Estimated by a model fitted to DFT

crystal, space group, system, theory, remark, result
β-Si3N4, -, C_Si-Zr_Si pair, ML-estimated HSE06, shallow levels aren't counted, ε(-3/-4) above the valence band maximum 5.29 eV
θ-Al2O3, -, substitutional Zn on the Al sublattice beside Sr substituting for Al, estimated HSE06, shallow levels aren't counted, transition level above valence band (0/-1) 1.24 eV
wurtzite AlN, -, one Hf atom in place of a host Al atom directly beside Cl substituting for N, ML-HSE06, shallow levels aren't counted, (+2/+1) level measured from the valence band maximum 3.72 eV
baddeleyite-type HfO2, -, complex of substitutional C on the Hf sublattice and a Ni_i interstitial, ML-predicted HSE06, shallow levels aren't counted, transition level for -2/-4 relative to the VBM 4.83 eV
wurtzite BeO, P63mc, Te on O's site next to Ti on Be's site, ML-predicted HSE06, shallow levels aren't counted, energy of the +1/0 transition above the valence band top 5.22 eV
bulk 2H-WS2, -, 1NN complex of one Cr atom in an interstitial position with Ta on the W sublattice, ML-HSE06, shallow levels aren't counted, energy of the +1/0 transition above the valence band top 1.15 eV
cubic BN, -, one Cu atom in an interstitial position immediately neighbouring P at a site normally held by N, ML-predicted HSE06, shallow levels aren't counted, energy of the +2/+1 transition above the valence band top 1.25 eV
cubic ZnS, -, Mo_Zn-Te_S complex, ML-HSE06, shallow levels aren't counted, thermodynamic +2/+1 level above the valence band 1.06 eV
bixbyite In2O3, -, nearest-neighbour pair of interstitial Li and the N_O substitutional defect, ML-predicted HSE06, shallow levels aren't counted, position of the +5/+4 level above the VBM 0.68 eV
low quartz (SiO2), -, S substituting for O beside a Ba atom occupying a Si site, ML-estimated HSE06, shallow levels aren't counted, 0/-1 charge-state transition energy above the VBM 3.67 eV
hexagonal GaN, -, complex of substitutional Re on the Ga sublattice and a S atom occupying a N site, ML-HSE06, shallow levels aren't counted, ε(+4/+3) − E_V 0.08 eV
zinc-blende ZnSe, -, N interstitial paired with Ta at a site normally held by Zn at nearest-neighbour distance, estimated HSE06, shallow levels aren't counted, transition level above valence band (+1/0) 0.49 eV
3C-SiC, -, C on the Si site paired with substitutional Na on the Si sublattice, ML-predicted HSE06, shallow levels aren't counted, ε(+1/0) − E_V 0.28 eV
HfZrO4, Pc, "B on the Hf sublattice with Zr at a site normally held by Hf as its nearest neighbour, an ordered alloy", estimated HSE06, shallow levels aren't counted, (-1/-2) level measured from the valence band maximum 5.16 eV
C, Fd-3m, Cl occupying one C site and a single Ag atom replacing C on neighbouring sites, ML-estimated HSE06, shallow levels aren't counted, ε(+2/+1) referenced to the valence band edge 1.28 eV
rock-salt MgO, -, Ba_Mg-Cl_i pair, ML-estimated HSE06, shallow levels aren't counted, (+2/+1) level measured from the valence band maximum 0.26 eV